Machine-learning estimates for known or invented materials (not first-principles results):

| crystal | functional | remark | ideal work of separation with unrelaxed surfaces [J/m²] |
|---|---|---|---|
| Bi3Ni on amorphous SiO2 | ML-r2SCAN | a learned potential made the glass | 0.0 |
| amorphous Al2O3/crystalline Zr3Ni interface, interfacial oxygen 7 nm⁻² | ML-r2SCAN | a learned potential made the glass | 2.8 |
| amorphous HfO2/InZn interface, interfacial oxygen 7 nm⁻² | ML-r2SCAN | a learned potential made the glass | 3.3 |
| amorphous SiO2/AuNb interface | ML-r2SCAN | a learned potential made the glass | 0.3 |
| amorphous HfO2/largely disordered LuNb interface | ML-r2SCAN | a learned potential made the glass | 4.3 |
| amorphous Al2O3/Ag3Zr interface, interfacial oxygen 7 nm⁻² | ML-r2SCAN | a learned potential made the glass | 3.3 |
| crystalline Ta3HfC4 on amorphous HfO2 | ML-r2SCAN | a learned potential made the glass | 2.0 |
| amorphous HfO2/Pt3Fe interface | ML-r2SCAN | a learned potential made the glass | 1.7 |
| amorphous HfO2/largely disordered BeW interface, interfacial oxygen 2 nm⁻² | ML-r2SCAN | a learned potential made the glass | 3.2 |
| amorphous ZrO2/largely disordered Mn3Ni interface, interfacial oxygen 7 nm⁻² | ML-r2SCAN | a learned potential made the glass | 2.8 |
| amorphous ZrO2/largely disordered CaCr interface | ML-r2SCAN | a learned potential made the glass | 3.9 |
| amorphous HfSiO4/Zn3Cd interface | ML-r2SCAN | a learned potential made the glass | 0.4 |
| amorphous HfO2/crystalline OsRu interface, interfacial oxygen 7 nm⁻² | ML-r2SCAN | a learned potential made the glass | 1.6 |
| amorphous ZrO2/Co3Ti interface | ML-r2SCAN | a learned potential made the glass | 3.0 |
| amorphous HfSiO4/Ir3Tc interface | ML-r2SCAN | a learned potential made the glass | 1.1 |
| amorphous HfO2/Ta3Ti interface | ML-r2SCAN | a learned potential made the glass | 3.6 |
| amorphous HfSiO4/Pt3Bi interface | ML-r2SCAN | a learned potential made the glass | 0.3 |
| amorphous Al2O3/Ti3Si interface | ML-r2SCAN | a learned potential made the glass | 2.8 |
| amorphous HfO2/GaTi interface | ML-r2SCAN | a learned potential made the glass | 2.3 |
| crystalline AgPt on amorphous HfO2 | ML-r2SCAN | a learned potential made the glass | 0.9 |
| crystalline Hf3V on amorphous HfO2 | ML-r2SCAN | a learned potential made the glass | 4.2 |
| amorphous Al2O3/largely disordered ScNb interface, interfacial oxygen 7 nm⁻² | ML-r2SCAN | a learned potential made the glass | 3.0 |
| amorphous HfO2/Hf3Y interface, interfacial oxygen 7 nm⁻² | ML-r2SCAN | a learned potential made the glass | 3.2 |
| amorphous HfO2/crystalline Ti3Pt interface, interfacial oxygen 2 nm⁻² | ML-r2SCAN | a learned potential made the glass | 4.3 |
| Ca3Si on amorphous HfSiO4 | ML-r2SCAN | a learned potential made the glass | 2.7 |
| amorphous Al2O3/Zr3Tl interface | ML-r2SCAN | a learned potential made the glass | 1.8 |
| Zn3La on amorphous SiO2 | ML-r2SCAN | a learned potential made the glass | 1.6 |
| amorphous HfO2/NiCr interface | ML-r2SCAN | a learned potential made the glass | 2.5 |
| Bi3Co on amorphous Al2O3 | ML-r2SCAN | a learned potential made the glass | 0.2 |
| largely disordered Au3Hf on amorphous Al2O3 with 7 O/nm² between them | ML-r2SCAN | a learned potential made the glass | 3.8 |
| amorphous HfO2/Ru3V interface | ML-r2SCAN | a learned potential made the glass | 2.4 |
| amorphous Al2O3/TiAu interface | ML-r2SCAN | a learned potential made the glass | 1.9 |